# Output of a DFT surrogate (not simulated directly)

When NaNbO3/Ba0.5Ca0.5Hf0.25Ti0.75O3 on BiAl0.5Sc0.5O3(001) is calculated with an ML model of a dielectric-dependent hybrid with spin–orbit coupling (remark: this method failed a lab check), the E$_c$(Ba$_{0.5}$Ca$_{0.5}$Hf$_{0.25}$Ti$_{0.75}$O$_3$) - E$_c$(NaNbO$_3$) is 0.26 eV. When Ca$_3$MgBr$_2$Cl$_6$ (C2/m, no. 12) is calculated with ML-r2SCAN+rVV10, the electron effective mass is 0.65 m_0. We ran ML-r²SCAN on HfZr$_2$Sn$_4$Bi$_4$ (I$\bar{4}$2m, no. 121) and found that its incompressibility is 71 GPa. When Rb$_2$V$_2$OF$_{10}$ (P2$_1$/m, no. 11) is calculated with ML-r²SCAN, the electron effective mass is 40 m_0. We ran ML-r2SCAN and r2SCAN+rVV10 on Ag2ZnGeTe4 (I-4) and found that its electronic contribution to the dielectric constant is 11.7. When a dilute Bi solute in Ir (Fm-3m) is calculated with ML-r²SCAN, the solution energy relative to the elemental solute is 2.98 eV. We ran ML-r2SCAN+U on As$_2$Ni$_4$O$_9$ (C2/m, no. 12) and found that its heat of formation is -1.33 eV atom⁻¹. When Sb$_2$S$_5$ (antimony pentasulfide) (C2/c, no. 15) is calculated with ML-r2SCAN+rVV10, the effective hole mass is 1.09 m_0. We ran ML-r²SCAN on Bi6Zn23Te (Fm-3m) and found that its incompressibility is 65 GPa. When TiIrO$_4$ (Pc, no. 7) is calculated with ML-r²SCAN, the predicted band-gap energy is 0.00 eV. When a-SiO$_2$/(Nd,Ti)O$_x$/a-HfO$_2$ (Nd:Ti = 50:50 in the interlayer) is calculated with ML-r²SCAN (remark: a learned potential made the glass; this method failed a lab check; the HfO2 is largely crystalline), the V$_t$ shift is -0.301 V. When Mg$_2$GeSiP$_4$ (I$\bar{4}$, no. 82) is calculated with ML-r2SCAN and r2SCAN+rVV10, the static dielectric constant ε$_0$ is 10.2. When amorphous LuPO$_4$ on top of GaN is calculated with ML-r2SCAN with hybrid band edges (remark: a learned potential made the glass; this method failed a lab check), the conduction-edge offset (LuPO$_4$ minus GaN) is 3.55 eV. We ran ML-HSE on KAuH3 (Cmmm) and found that its predicted band-gap energy is 1.03 eV. We ran ML-r²SCAN on the (110) surface of MnTa2N3 (Immm) and found that its r²SCAN adsorption energy of F is -2.11 eV. When amorphous Ta50B50 oxide is calculated with ML-r2SCAN+rVV10 (remark: a learned potential made the glass), the Young's modulus (Y) is 68 GPa. We ran ML-r2SCAN+rVV10 on Cu3Ge2Te3O11 (P21/c) and found that its effective hole mass is 12.3 m_0. When the (20$\bar{2}$1) surface of YNbPbB$_3$ (P$\bar{6}$m2, no. 187) is calculated with ML-r²SCAN, the γ$_{surf}$ is 1.49 J m⁻². When Tl2Cr2US6 (C2/m, no. 12) is calculated with ML-r²SCAN, the shear modulus is 23.2 GPa. We ran ML-RPBE on the (115) surface of Co$_7$Sc$_3$ (Amm2, no. 38) and found that its ΔE_CO* (RPBE) is -2.04 eV. When Li11TiP5 (Cm) is calculated with ML-r²SCAN, the incompressibility is 42.5 GPa. When monolayer GaTe on RuAl(110) is calculated with ML-r2SCAN+rVV10, the unrelaxed work of adhesion is 1.36 J m⁻². We ran ML-HSE on KTlPuCl$_6$ (P$\bar{3}$1c, no. 163) and found that its predicted band-gap energy is 2.06 eV. When a neutral vacant Sr site (Va$_{Sr}$) in Sr$_3$Y$_4$O$_9$ (R3, no. 146) (Sr-rich conditions) is calculated with ML-r²SCAN, the formation energy E$_f$ is 8.41 eV. We ran ML-r2SCAN+rVV10 on amorphous Sb$_6$Se$_{84}$S$_{10}$ (remark: a learned potential made the glass) and found that its energy of formation is 0.07 eV atom⁻¹. We ran ML-r2SCAN+rVV10 with HSE06 band edges on rock salt-structured LiF(001) with an AgMg(110) overlayer and found that its φ$_{Bn}$ is 5.03 eV. We ran ML-r2SCAN+rVV10 with HSE06 band edges on Pnma Pt3Ge2(100) on P31c Si3N4(10-10) (remark: this method failed a lab check) and found that its φ$_{Bn}$ is 4.54 eV. We ran ML-r²SCAN on the Ca$_5$Au$_3$/β-Ga$_2$O$_3$(100) contact and found that its interface energy is -3.21 J m⁻². When the interface of SrSn$_{0.25}$Zr$_{0.75}$O$_3$ with SrSnO$_3$ on a (001) SrZr$_{0.75}$Sn$_{0.25}$O$_3$ substrate is calculated with an ML model of a dielectric-dependent hybrid with spin–orbit coupling (remark: this method failed a lab check), the E$_c$(SrSnO$_3$) - E$_c$(SrZr$_{0.75}$Sn$_{0.25}$O$_3$) is -2.26 eV. When Mo3Ge on Si(110) is calculated with ML-r²SCAN, the interface energy is 1.00 J m⁻². We ran ML-DD-RSH-CAM on a Ga dopant on a Si site (Ga$_{Si}$) in Be$_2$Si$_2$As$_3$P (C2, no. 5) (remark: further charges may be stable) and found that its acceptor ionization energy (0/-1) is 0.03 eV. When monolayer GeS on Au(110) is calculated with ML-r2SCAN+rVV10 with HSE06 band edges (remark: this method failed a lab check), the φ$_{Bn}$ is 1.02 eV.